# Neural-network predictions (not simulated directly)

ML-r2SCAN with HSE06 band edges predicts that a native selenium interstitial in rhombohedral InGaSe₂ [R3m] (optimal growth conditions for forming the defect) (remark: further charges may be stable) has a formation energy with the Fermi level at midgap of 1.57 eV.

ML-r2SCAN+D4 gives trigonal Ce₄N₃Cl₂ [P3̄m1] an elastic shear modulus of 27.9 GPa.

ML-r2SCAN predicts that a neutral vacant nitrogen site in monoclinic Ca₃UNp₂N₆ [C2/m] (N-rich growth conditions) has a defect formation enthalpy ΔH_f of 3.73 eV.

ML-r2SCAN gives In12Co5Ni2Rh5 [I-43m] a bulk elastic modulus of 130 GPa.

ML-r2SCAN predicts that tetragonal ZnInAlGeN₄ [I4̄] (temperature: 300) has a directionally averaged lattice thermal conductivity κ_l at room temperature for a monoisotopic composition (Peierls–Boltzmann equation, r2SCAN) of 52 W/(m·K).

ML-HSE06+SOC gives the interface of SiGe (Ge fraction 0.59375) with SiGe (Ge fraction 0.84375) grown on Ge(001) (remark: this method failed a lab check) an E_c(second layer) - E_c(first layer) of 0.26 eV.

ML-r2SCAN predicts that Sc₃Zr on amorphous ZrO₂ (remark: a learned potential made the glass; this method failed a lab check) has an effective work function of the metal on the dielectric of 3.60 eV.

ML-HSE06 predicts that rhombohedral NaGaS₂ [R3̄m] has an ε_inf of 5.53.

ML-r2SCAN+rVV10 gives hexagonal C₃H₃InO₆ [P6₃] a hole effective mass m_h* of 8.0 m₀.

ML-r2SCAN predicts that Cu₈₃Fe₇B₁₀ metallic glass (at.%) (remark: a learned potential made the glass) has a formation energy per atom of 0.12 eV per atom.

ML-r2SCAN gives TiIn2 [I41/amd] a bulk elastic modulus of 87 GPa.

ML-r2SCAN predicts that the Ca_O–O_Ca double antisite in orthorhombic Ca₂Nb₂O₇ [Cmcm] (charge: 0) has a close anti-site pair energy of 6.94 eV.